Within ML-DFT (r2SCAN), Ta₀.₇₅Hf₀.₂₁W₀.₀₄O₂.₄₂ glass (remark: a learned potential made the glass) is found to have a static dielectric constant of 18.
LaPd₄Sb (Cm) was studied in ML-DFT (r2SCAN), where its plasma frequency equals 3.2 eV.
Within ML-DFT (r2SCAN), Mn₄MoSiC (Cmc2₁) is found to have a bulk modulus of 137 GPa.
Pm-3m SrTiO₃(100) with a Pm-3m ScRh₃(110) overlayer was studied in ML-r2SCAN+rVV10 (remark: this method failed a lab check), where its work of separation equals 2.4 J/m².
B₀.₉Y₀.₁Ox glass was studied in ML-DFT (r2SCAN) (remark: a learned potential made the glass), where its static dielectric constant equals 5.0.
A Ga dopant on a Ge site (Ga_Ge) in CuLa₃GeS₇ (P6₃) was studied in ML-r2SCAN with HSE06 band edges (remark: further charges may be stable), where its transition level above valence band (0/-1) equals 0.3 eV.
Au₉Co₉Zn₆Sc (P4/mmm) was studied in ML-DFT (r2SCAN), where its predicted band gap equals 0.0 eV.
Within ML-r2SCAN+rVV10, monolayer phosphorene on RuAl(110) is found to have a unrelaxed work of separation of 3.8 J/m².
Within ML-DFT (r2SCAN), a neutral Ba vacancy in Ba3Tb2In2 (Pbcm) (Ba-rich) is found to have a formation energy of 1.2 eV.
half-Heusler BiNiTb was studied in ML-DFT (r2SCAN), where its static dielectric constant equals 22.
Interstitial O in CaGaO(BO3) (Ccc2) was studied in ML-r2SCAN with HSE06 band edges (remark: further charges may be stable), where its transition level above valence band (+1/0) equals 1.5 eV.
ZnNa₂OF₂ (Cmc2₁) was studied in ML-DFT (r2SCAN), where its static dielectric constant equals 5.6.
Within ML-DFT (r2SCAN), CaGe on an InGaAs₂(001) substrate is found to have an interface energy of -0.4 J/m².
LaScP2S6 (Fdd2) was studied in ML-DFT (r2SCAN), where its static dielectric constant equals 11.
WRh₂Pt₃PdTi₆ (P4mm) was studied in ML-DFT (r2SCAN), where its bulk modulus equals 203 GPa.
glassy Co₀.₄₆B₀.₃₇Nb₀.₁₇ was studied in ML-DFT (r2SCAN) (remark: a learned potential made the glass; the modulus is about 15% above a fully relaxed glass's), where its Young's modulus equals 228 GPa.